Rough figures, taken from calculations and perturbed at random.

Evaluating the migration barrier in the (0 0 1) plane for diffusion of interstitial Cu in bulk 2H-tungsten diselenide (P6₃/mmc, hexagonal, charge state +1) with approximate DFT-r2SCAN gives 0.0 eV.
With the approximate DFT-r2SCAN functional, the migration barrier in the (0 0 1) plane for diffusion of interstitial Ta in bulk 2H-tungsten disulphide (P6₃/mmc, hexagonal, charge state 0, unpaired electrons: 5) (remark: If the spin changes on the way, to 1 unpaired electrons, the barrier in r2SCAN could be as low as 1.19 eV; If the spin changes on the way, to 1 unpaired electrons, the barrier in HSE06 could be as low as 1.63 eV; If the spin changes on the way, to 3 unpaired electrons, the barrier in r2SCAN could be as low as 1.25 eV; If the spin changes on the way, to 3 unpaired electrons, the barrier in HSE06 could be as low as 1.65 eV) works out to about 1.8 eV.
Question: For diffusion of interstitial F in orthorhombic nickel monosilicide (Pnma, orthorhombic), what is the migration energy barrier along the [0 1 0] direction in approximate DFT-r2SCAN? Answer: about 0.95 eV.
If approximate DFT-r2SCAN is used for diffusion of interstitial Hf in germanium (charge state +2, unpaired electrons: 2), the resulting three-dimensional migration energy is 1.9 eV.
Using approximate DFT-r2SCAN, we find that the migration barrier in the (0 0 1) plane for diffusion of interstitial Co in 4H-silicon carbide (P6₃mc, hexagonal, charge state 0, unpaired electrons: 1) is about 2.20 eV.
